Within ML-r2SCAN+rVV10, melt-quenched amorphous AlTiSiLaON (29.1 at.% Al, 7.4 at.% Ti, 3.5 at.% Si, 3.5 at.% La, 28.9 at.% O and 27.7 at.% N) (remark: a learned potential made the glass) is found to have a formation energy of -2.32 eV/atom.
a trigonal MgCl₂(0001)/wurtz-stannite Cu₂CdSiSe₄(010) stack was studied in ML-r2SCAN+rVV10 with HSE06 band edges, where its VBO (MgCl₂ relative to Cu₂CdSiSe₄) equals -3.35 eV.